Estimates from a network trained on simulations for materials that may not exist.

BPO4(100)/cubic CuI(110) interface; ML-r2SCAN+rVV10 with HSE06 band edges; conduction-band offset (film minus the substrate) 0.44 eV
monoclinic ordered Sc3InTe1.5S4.5 in Pm; ML-r2SCAN+rVV10 shifted to the HSE06 gap; optical anisotropy Δn (589 nm) 0.33
hexagonal ErNiAl in P-62m; ML-r²SCAN; stiffness coefficient c13 99 GPa
Mg2Nb5NiMo in P-4; ML-r²SCAN; reflectivity at 550 nm 60.0 %